Estimates for ideal, clean interfaces

Formula  Method  Remark  W_sep [J m⁻²]
CuZn(110) on ZrO2(110) (polar orthorhombic hafnia structure)  ML-estimated r²SCAN+rVV10  this method failed a lab check: a work of adhesion's change between two substrates  1.27
Al (110) grown on ZrNi₃ (10-11)  ML-estimated r²SCAN+rVV10  -  4.54
NbAu₂ (10-10) grown on PdCoO₂ (01-12)  ML-estimated r²SCAN+rVV10  -  3.92
MgB₂ (10-11) grown on Ti (10-11)  ML-estimated r²SCAN+rVV10  -  4.14